A fitted model's guesses for materials that may not exist (not first-principles results).

With ML-r2SCAN meta-GGA, we obtain for the (001) AlCu3Te4 surface (I-42m) a meta-GGA (r2SCAN) adsorption energy for *H of -0.03 eV.
With ML-RPBE, we obtain for the (10-11) AuPtSc surface (P-62m) an energy of hydrogen adsorption with the revised Perdew–Burke–Ernzerhof (RPBE) functional of -0.31 eV.
With ML-RPBE, we obtain for the (131) Sn3IrEr surface (Cmmm) an energy of sulfur adsorption with the revised Perdew–Burke–Ernzerhof (RPBE) functional of -1.59 eV.
With an ML model of the study of adsorption in HSE06 (starting from r2SCAN's structures), we obtain for the (10-10) LuFeAg2O4 surface (P-3m1) a HSE06 adsorption energy of H2O of -0.74 eV.
Calculations on the (10-10) NiGe surface (P63/mmc) with ML-RPBE yield an energy of oxygen adsorption with the revised Perdew–Burke–Ernzerhof (RPBE) functional of 0.93 eV.
With ML-RPBE, we obtain for the (011) AlGaFe surface (Pmmm) an energy of nitrogen adsorption with the revised Perdew–Burke–Ernzerhof (RPBE) functional of -0.43 eV.
Calculations on the (11-20) surface of ScNbNi2Si2 (R3m) with an ML model of the study of adsorption in HSE06 (starting from r2SCAN+rVV10's structures) yield a HSE06 adsorption energy of CO of -2.49 eV.
With ML-RPBE, we obtain for the (0001) Ru5Ni3Co2In4 surface (R3m) an energy of oxygen adsorption with the revised Perdew–Burke–Ernzerhof (RPBE) functional of 0.61 eV.
With ML-RPBE, we obtain for the (110) SnMnNi2 surface (Fm-3m) a RPBE-calculated adsorption energy E_ads for CO of -1.32 eV.
With ML-r2SCAN meta-GGA, we obtain for the (0001) PtRu2Pd4IrNi4Co2 surface (P3) a meta-GGA (r2SCAN) adsorption energy for *F of 0.49 eV.
With ML-RPBE, we obtain for the (11-21) Sn3PdRh2Mg3 surface (P-62m) a RPBE-calculated adsorption energy E_ads for CO of -1.44 eV.
With ML-RPBE, we obtain for the (0001) TiTa3La2Ca2Ge4 surface (P-3m1) an energy of nitrogen adsorption with the revised Perdew–Burke–Ernzerhof (RPBE) functional of -0.88 eV.
With an ML model of the study of adsorption in HSE06 (starting from r2SCAN's structures), we obtain for the (112) Ir2Pd2Sm surface (P4/nmm) a H adsorption energy (HSE06) of -0.94 eV.
With an ML model of the study of adsorption in HSE06 (starting from r2SCAN's structures), we obtain for the (100) Rh3ZrB surface (Pm-3m) an O adsorption energy (HSE06) of -1.14 eV.
Calculations on the (001) surface of Pd6GaSbTe (I4mm) with an ML model of the study of adsorption in HSE06+D4 (starting from r2SCAN's structures) yield a ΔE_ads of S (HSE06-D4) of -0.49 eV.
Calculations on the (310) CuIr2B surface (Cmcm) with ML-RPBE yield an energy of hydrogen adsorption with the revised Perdew–Burke–Ernzerhof (RPBE) functional of -0.49 eV.